Machine-learning estimates, not calculations

P63/mmc Co(0001) on P42/mnm RuO2(101) by ML-r2SCAN+rVV10 → ideal work of separation 3.02 J/m2
Ia-3 Dy2O3(110) with a Pm-3m VTc(100) overlayer by ML-r2SCAN+rVV10 (remark: this method failed a lab check: work of separation) → ideal work of separation 2.38 J/m2
Fm-3m NbN(100) on R-3c Ni3C(10-14) by ML-r2SCAN+rVV10 → ideal work of separation 3.35 J/m2
F-43m GaP(110) with a Cmcm NiB(010) overlayer by ML-r2SCAN+rVV10 (remark: this method failed a lab check: work of separation) → ideal work of separation 1.34 J/m2
film of Ca(001) on Sc2O3(110) (bixbyite type) by ML-r2SCAN+rVV10 (remark: this method failed a lab check: a work of adhesion's change between two substrates) → ideal work of separation 1.2 J/m2
P-3m1 Tm2O2S(0001) with a Pnma GeS(100) overlayer by ML-r2SCAN+rVV10 → ideal work of separation 0.56 J/m2
R-3m Ca2AsI(10-14) with a Fm-3m Co2MnGa(100) overlayer by ML-r2SCAN+rVV10 (remark: this method failed a lab check: work of separation) → ideal work of separation 1.5 J/m2
I-42d CuInS2(103) with a Pnnm NiSb2(010) overlayer by ML-r2SCAN+rVV10 (remark: this method failed a lab check: work of separation) → ideal work of separation 0.97 J/m2
Pm-3m NdHg(111) on F-43m InSb(111)A by ML-r2SCAN+rVV10 (remark: this method failed a lab check: work of separation) → ideal work of separation 1.8 J/m2
P4_2/mnm IrO2(100) with a Fd-3m YPt2(110) overlayer by ML-r2SCAN+rVV10 → ideal work of separation 3.89 J/m2
Pnma BiF3(101) with a P6_422 TaSi2(10-11) overlayer by ML-r2SCAN+rVV10 (remark: this method failed a lab check: work of separation) → ideal work of separation 1.21 J/m2
P63/mmc BaNiO3(10-10) on P63/mmc MoSe2(0001) by ML-r2SCAN+rVV10 → ideal work of separation 0.32 J/m2
R-3m CuCrO2(1-102) with a F-43m TiNiSn(110) overlayer by ML-r2SCAN+rVV10 → ideal work of separation 1.79 J/m2
P4/nmm TaMoN(001) with a P6_3/mmc Ru(0001) overlayer by ML-r2SCAN+rVV10 → ideal work of separation 2.74 J/m2
Fm-3m Mg2Sn(111) with a P6/mmm LaCu2(0001) overlayer by ML-r2SCAN+rVV10 (remark: this method failed a lab check: work of separation) → ideal work of separation 1.59 J/m2
R-3m CuGaO2(01-12) with a P2_12_12_1 As2O5(100) overlayer by ML-r2SCAN+rVV10 → ideal work of separation 1.44 J/m2
P6_3/mmc VP(10-10) with a P6_3/mmc Re(10-11) overlayer by ML-r2SCAN+rVV10 → ideal work of separation 4.22 J/m2
P6_3/mmc RhTe(10-10) with a Pnnm Pd2B(010) overlayer by ML-r2SCAN+rVV10 → ideal work of separation 1.52 J/m2
Fm-3m SrO(100) with a Fd-3m Ca2Ta2O7(100) overlayer by ML-r2SCAN+rVV10 → ideal work of separation 1.15 J/m2
P6/mmm ZrB2(10-11) with a P3_112 V6C5(0001) overlayer by ML-r2SCAN+rVV10 → ideal work of separation 4.19 J/m2
Pd(001) on SiO2(001) (α-cristobalite structure) by ML-r2SCAN+rVV10 (remark: this method failed a lab check: a work of adhesion's change between two substrates) → ideal work of separation 1.7 J/m2
F-43m GaN(110) on Immm Sr2PdO3(001) by ML-r2SCAN+rVV10 → ideal work of separation 0.94 J/m2
P6_422 TaSi2(10-10) with a Cmcm CaAg(010) overlayer by ML-r2SCAN+rVV10 → ideal work of separation 2.11 J/m2
Im-3m Mo(110) with a C2/m Ni3Sn4(100) overlayer by ML-r2SCAN+rVV10 → ideal work of separation 3.54 J/m2
Fm-3m LaSe(100) on Pm-3m TaIr3(100) by ML-r2SCAN+rVV10 → ideal work of separation 2.82 J/m2
Im-3m W(100) with a Fm-3m Al(111) overlayer by ML-r2SCAN+rVV10 → ideal work of separation 4.8 J/m2
Fm-3m LaMg3(100) with a Fm-3m LuS(100) overlayer by ML-r2SCAN+rVV10 → ideal work of separation 1.36 J/m2
P2_13 PtAl(110) with a Pm-3m PrHg(111) overlayer by ML-r2SCAN+rVV10 → ideal work of separation 2.91 J/m2
R-3c Al2O3(11-23) with a P6_222 NbGe2(10-11) overlayer by ML-r2SCAN+rVV10 (remark: this method failed a lab check: work of separation) → ideal work of separation 1.62 J/m2
Fm-3m PbTe(110) with a Pbam Y4C5(110) overlayer by ML-r2SCAN+rVV10 (remark: this method failed a lab check: work of separation) → ideal work of separation 1.02 J/m2
C2/c BeP2(110) with a P4/mmm NbIr(100) overlayer by ML-r2SCAN+rVV10 (remark: this method failed a lab check: work of separation) → ideal work of separation 3.29 J/m2
Pm-3m Ni3Si(100) on P63/mmc Pt2B(0001) by ML-r2SCAN+rVV10 → ideal work of separation 4.57 J/m2